amorphous phosphorus lanthanum oxynitride (La/(P+La) = 0.45, N/(N+O) = 0.15) / ML-r2SCAN+rVV10 (remark: a learned potential made the glass) / mass per unit volume 4.59 g/cm³
Ru3CaB2 [P6/mmm] / ML-r2SCAN / predicted bandgap energy 0.00 eV
junction between AlAs0.5625P0.25Sb0.1875 and InAs on a (110) AlP0.8125Sb0.1875 substrate / ML-HSE06+SOC (remark: this method failed a lab check) / conduction-band offset (InAs minus AlAs0.5625P0.25Sb0.1875) -0.52 eV
amorphous SiO2/HfO2 with an oxide layer of 75% Sn and 25% Zr / ML-r2SCAN (remark: a learned potential made the glass; this method failed a lab check; the HfO2 is largely crystalline) / threshold voltage shift ΔV_th -0.057 V